Approximate values from a learned model for real and hypothetical materials.

When a (001) slab of orthorhombic MgAu$_3$ (Cmcm, no. 63) is calculated with ML-DFT (r2SCAN), the work function is 4.69 eV.
We ran ML-DFT (PBEsol) on a (001) slab of tetragonal YNb$_3$C$_3$ (P4/mmm, no. 123) and found that its work function is 2.92 eV.
We ran ML-DFT (r2SCAN) on the (10-13) surface of GdGa2 (P6/mmm) and found that its work function is 3.85 eV.
We ran ML-DFT (r2SCAN) on a (101) slab of tetragonal AuPd$_3$ (I4/mmm, no. 139) and found that its work function is 4.98 eV.
When a (101) slab of tetragonal Ag$_{10}$Rh$_2$OF$_7$ (I-42d, no. 122) is calculated with ML-DFT (r2SCAN), the work function is 5.30 eV.
We ran ML-DFT (r2SCAN) on a (11-20) slab of hexagonal BaAl$_2$ (P6$_3$/mmc, no. 194) and found that its work function is 2.97 eV.
We ran ML-DFT (r2SCAN) on a (0001) slab of trigonal Ir$_2$TiSe$_2$ (P-3m1, no. 164) and found that its work function is 5.26 eV.
We ran ML-DFT (r2SCAN) on a (11-20) slab of hexagonal CaInSn (P6$_3$mc, no. 186) and found that its work function is 3.91 eV.